Estimated by a model fitted to DFT

formula  functional  work of separation [J/m²]
Fm-3m SrO(100) on F-43m LiAlSi(100)  ML-r2SCAN+rVV10  1.55
NbB₂(10-11) (P6/mmm) on IrGe(011) (Pnma)  ML-r2SCAN+rVV10  2.48